Within ML-r²SCAN+rVV10, CdCl6GeRb2 (R-3) is found to have a spacing of the two lowest CBs of 2.19 eV.

Within ML-r2SCAN, CuF4Ni (Pnc2) is found to have an electronic band gap at the r2SCAN level without SOC of 1.20 eV.